Within ML-DFT-r2SCAN, a dilute Pt solute in Hf (P63/mmc) is found to have a heat of solution from its element of -0.97 eV.

Within ML-DFT-HSE06, antisite P on the Al sublattice (PAl) in cubic ordered In0.75Al0.25P (P-43m) (remark: further charges may be stable) is found to have a transition level above valence band (+1/0) of 1.30 eV.

Within ML-DFT-r2SCAN, monoclinic RaVHO2 (C2/m) is found to have a hole mass of 7.1 m_e.

Within ML-r²SCAN+U, monoclinic CdMn(PO4)2 (P21) is found to have a bulk modulus of 82 GPa.

orthorhombic rubidium chromium neptunium oxide (RbCrNpO6) (P212121) was studied in ML-r²SCAN+U, where its hole mass equals 12.3 m_e.

single-layer PtS2 on a Ru(10-11) electrode was studied in ML-r²SCAN+rVV10 with HSE06 band edges (remark: this method failed a lab check), where its electron barrier equals 1.42 eV.

The (01-13) facet of trigonal rubidium indium telluride (Rb6In7Te14) (P-3m1) was studied in ML-r²SCAN+rVV10, where its work function equals 4.44 eV.

orthorhombic Cu2FeSnSe2S2(010) (Pmn21) was studied in an ML model of the study of adsorption in HSE06 (starting from r²SCAN's structures), where its adsorption energy of H by HSE06 equals 0.68 eV.